These calculated values have been blurred a little, so none is exact

| crystal | space group | system | functional | remark | result |
|---|---|---|---|---|---|
| monoclinic ZrO2 | P21/c | C on O's site next to Ta on Zr's site | approximate HSE | at or just beyond a band edge in HSE06 | transition level above valence band (-1/-2) 5.58 eV |
| wurtzite GaN | - | pair made of gallium-site beryllium and nitrogen-site fluorine (BeGa–FN) | approximate HSE | - | transition level above valence band (+1/-1) 3.17 eV |
| bixbyite In2O3 | Ia-3 | Mg on In's site next to a vacancy of In | approximate HSE | Mg_In–v_In(-4) may not be converged | transition level above valence band (-3/-4) 2.64 eV |
| m-HfO2 | - | pair made of hafnium-site indium and hafnium-site strontium (InHf–SrHf) | approximate HSE | the host may rearrange around In_Hf–Sr_Hf(+2); the host may rearrange around In_Hf–Sr_Hf(0) | transition level above valence band (+2/0) -0.15 eV |
| α-Al2O3 | - | pair made of aluminum-site calcium and aluminum-site calcium (CaAl–CaAl) | approximate HSE | - | transition level above valence band (-1/-2) 2.22 eV |
| HfZrO4 | Pc | Ga on Hf's site next to Si on Hf's site, an ordered alloy | approximate HSE | the host may rearrange around Ga_Hf–Si_Hf(+1); the host may rearrange around Ga_Hf–Si_Hf(+2) | transition level above valence band (+2/+1) 0.15 eV |
| rutile SnO2 | P42/mnm | In on Sn's site next to In on Sn's site | approximate HSE | - | transition level above valence band (-1/-2) 0.68 eV |
| h-BN | P63/mmc | N on B's site next to O on N's site | approximate HSE | some electrons of N_B–O_N(-2) may be the host's own | transition level above valence band (-1/-2) 4.85 eV |
| alpha-quartz SiO2 | #154 | pair made of oxygen-site sulfur and interstitial oxygen (S(O)–O(i)) | approximate HSE | S_O–O_i(+2) has rearranged away from the named sites; the host may rearrange around S_O–O_i(+2) | transition level above valence band (+2/+1) 1.26 eV |
| diamond cubic Si | Fd-3m | Si vacancy | approximate HSE | - | transition level above valence band (0/-1) 0.48 eV |
| InGaZnO4 | P2/m | Hf on In's site next to interstitial O, an ordered alloy | approximate HSE | - | transition level above valence band (+2/+1) 0.59 eV |
| hexagonal La2O3 | #164 | pair made of lanthanum-site aluminum and lanthanum-site strontium (AlLa–SrLa) | approximate HSE | - | transition level above valence band (0/-1) 1.2 eV |